Estimated by a model fitted to DFT

{"compound": "monoclinic gallia", "system": "Li_{i}-Mo_{Ga} complex", "method": "estimated DFT-HSE06", "binding energy E_b (> 0 is attractive) for (Mo_{Ga}-Li_{i})[3+] formed from Mo_{Ga}[2+] + Li_{i}[+] [eV]": -0.71}